Estimates, from a fitted model

Columns: ML-estimated atomic volume [Å³]; ML-estimated Debye θ [K]; ML-estimated shear modulus [GPa]
calcium oxide Ca$_{3}$O$_{4}$, 13.71, 549, 58
triclinic Bi$_{2}$C$_{3}$F$_{12}$O$_{2}$Se (P-1), 14.75, 195, 10
Tm7InCo4Ge12, 18.32, 305, 52
copper lithium gallium oxide Cu$_{0.1}$Li$_{0.9}$GaO$_{2}$, 10.60, 520, 50
CrCu3Bi4O12, 14.05, 263, 26
intermetallic Y$_{16}$Au$_{3}$Al$_{10}$, 24.5, 286, 36
MoOs$_{7}$C$_{19}$O$_{19}$, 16.37, 248, 15
Nd3P3O14, 12.22, 480, 58
erbium gallium carbide ErGa$_{2}$C$_{2}$, 13.45, 448, 100
Na$_{3}$Ga$_{2}$SiS$_{3}$F$_{7}$, 15.97, 338, 22
CsLi$_{5}$H$_{7}$O$_{2}$, 11.33, 409, 17
monoclinic praseodymium nickel iodide Pr$_{3}$Ni$_{6}$I$_{19}$ (C2/c), 33.9, 126, 9
TmMgRh, 20.1, 225, 29
Sr$_{2}$CuAs$_{2}$O$_{8}$, 15.08, 346, 29
K$_{3}$AlGe$_{2}$O$_{7}$, 15.53, 388, 28
NdMgCo₅Ni₃O₁₃, 9.76, 512, 79